Surrogate-model predictions

theta-Al2O3, P at the O position adjacent to Ta at the Al position (P_{O}–Ta_{Al}) / ML-estimated HSE06 / binding energy of the complex (positive if bound) for (P_{O}-Ta_{Al})^+ from P_{O}^- + Ta_{Al}^2+ 2.09 eV
4H-SiC (P6_3mc), vanadium at the C position adjacent to a C-site vacancy / ML-estimated HSE06 / binding energy of the complex (positive if bound) for EF = Ev + Eg/2 1.62 eV
beta-Si3N4, Ga at the Si position adjacent to Ti at the Si position (Ga_{Si}–Ti_{Si}) / ML-predicted HSE06 (remark: shallow levels aren't counted) / acceptor ionization energy (0/-) 0.55 eV
wurtzite AlN, La at the Al position adjacent to Y at the Al position (La_{Al}–Y_{Al}) / estimated HSE06 / binding energy of the complex (positive if bound) for (La_{Al}-Y_{Al})^2+ from La_{Al}^+ + Y_{Al}^+ -0.03 eV
GaN (P63mc), Fe migration by the vacancy mechanism, wurtzite, on Ga's site, paired with a vacancy of Ga, charge -2 / estimated r2SCAN / migration barrier 2.15 eV
2H-WS2, F interstitial defect adjacent to the S self-interstitial (F_{i}–S_{i}) / ML-HSE06 / binding energy of the complex (positive if bound) for (F_{i}-S_{i})^- from F_{i}^- + S_{i}^0 0.27 eV
monoclinic HfO2 (P21/c), W on Hf's site next to interstitial Cr / estimated HSE06 (remark: shallow levels aren't counted) / E(5+/4+) - E_VBM 1.64 eV
A-type La2O3, Cd at the La position adjacent to Ta at the La position (Cd_{La}–Ta_{La}) / estimated HSE06 / binding energy of the complex (positive if bound) for neutral pair from neutral constituents 4.09 eV